Estimates for ideal, clean interfaces

| Formula | Theory | Remark | Work of separation [J/m²] |
|---|---|---|---|
| film of Im-3m Ta(110) on Pnma PtGe(001) | ML-predicted r2SCAN+rVV10 | - | 3.86 |
| film of I4/mmm Ba2ZnN2(001) on P2_12_12_1 BaGeO3(001) | ML-predicted r2SCAN+rVV10 | - | 0.65 |
| film of I4_1/amd TiO2(112) on P6_3mc MgTe(11-20) | ML-predicted r2SCAN+rVV10 | - | 0.78 |
| film of P4_2/nmc ZrO2(100) on Pnma YAlO3(100) | ML-predicted r2SCAN+rVV10 | - | 2.38 |
| Pm-3m TbZn(110) on I4/mmm KAgO(101) | ML-predicted r2SCAN+rVV10 | this method failed a lab check: work of separation | 1.19 |
| film of Pnma Ca2Ge(100) on I4/mmm Li2CN2(101) | ML-predicted r2SCAN+rVV10 | - | 0.64 |
| film of Fm-3m Co(110) on Pnma Sr3SiO(001) | ML-predicted r2SCAN+rVV10 | this method failed a lab check: work of separation | 1.69 |
| film of Fm-3m Co2MnGa(110) on P6_3/mcm Hf5Ge3(10-10) | ML-predicted r2SCAN+rVV10 | - | 4.07 |
| film of Pnma YAlO3(100) on F-43m ZnS(110) | ML-predicted r2SCAN+rVV10 | - | 1.5 |
| P63/mmc Re(10-10) on Fd-3m TiW(100) [bcc (100)] | ML-predicted r2SCAN+rVV10 | - | 4.94 |
| Cmcm Pd3S(001) on P42/mnm ZnF2(100) | ML-predicted r2SCAN+rVV10 | this method failed a lab check: work of separation | 0.67 |
| film of P6_3/mcm Hf5Si3(0001) on Pm-3m CoGa(111) | ML-predicted r2SCAN+rVV10 | - | 4.54 |